A fitted model's guesses for known or invented materials (not first-principles results)

When an Y substitutional on Ba (Y_Ba) in BaMg2Sb2 (P-3m1, #164) is calculated with ML-r2SCAN+rVV10 with HSE06 band edges (remark: further charges may be stable), the charge-state transition level (0/+) referenced to the VBM is 1.3 eV.

When a Ni self-interstitial (Ni_i) in calcite-type NiCO3 is calculated with ML-r2SCAN with HSE06 band edges (remark: further charges may be stable), the charge-state transition level (0/+) referenced to the VBM is 3.3 eV.

We ran ML-r2SCAN with HSE06 band edges on a Nb substitutional on Zr (Nb_Zr) in La2Zr2O7 (C2/m, #12) (remark: further charges may be stable) and found that its charge-state transition level (0/+) referenced to the VBM is 4.6 eV.

When Cl on O's site in Ag2Zr(SeO3)2F2 (Cmce) is calculated with ML-r2SCAN with HSE06 band edges (remark: further charges may be stable), the charge-state transition level (0/+) referenced to the VBM is 1.5 eV.

We ran ML-HSE on a Cl substitutional on O (Cl_O) in Zn2SiO4 (I-42d, #122) (remark: further charges may be stable) and found that its charge-state transition level (0/+) referenced to the VBM is 4.8 eV.

We ran ML-HSE on a Mn substitutional on Mg (Mn_Mg) in Mg3Hg3As4 (P3, #143) (remark: further charges may be stable) and found that its charge-state transition level (0/+) referenced to the VBM is 0.0 eV.

When an Al substitutional on Sc (Al_Sc) in Sc2O3 (Ia-3, #206) is calculated with ML-r²SCAN (remark: further charges may be stable), the charge-state transition level (0/+) referenced to the VBM is 0.6 eV.

When a Mg substitutional on Na (Mg_Na) in Na2S (Fm-3m, #225) is calculated with ML-HSE (remark: further charges may be stable), the charge-state transition level (0/+) referenced to the VBM is 3.5 eV.

When an Y substitutional on Ba (Y_Ba) in BaGaSnH (P3m1, #156) is calculated with ML-HSE (remark: further charges may be stable), the charge-state transition level (0/+) referenced to the VBM is 0.8 eV.

We ran ML-DD-RSH-CAM on N on Se's site in AgZn2GaSe4 (I-42m) (remark: further charges may be stable) and found that its charge-state transition level (0/+) referenced to the VBM is 0.2 eV.

When a Bi substitutional on Se (Bi_Se) in Ba2P2Se6 (P2_1/c, #14) is calculated with ML-r2SCAN+rVV10 with HSE06 band edges (remark: further charges may be stable), the charge-state transition level (0/+) referenced to the VBM is 1.0 eV.

When a Cd-on-Ag antisite (Cd_Ag) in AgCdScTe3 (Cm, #8) is calculated with ML-r2SCAN+rVV10 with HSE06 band edges (remark: further charges may be stable), the charge-state transition level (0/+) referenced to the VBM is 1.2 eV.